Estimates for ideal, clean interfaces

## P21/m TaSe3(001) on C2/m TaTe2(20-1)
surrogate r²SCAN+rVV10 results
work of separation: 0.34 J/m²

## CuAu(110)/W<sub>5</sub>Si<sub>3</sub>(100) interface
surrogate r²SCAN+rVV10 results
work of separation: 2.68 J/m²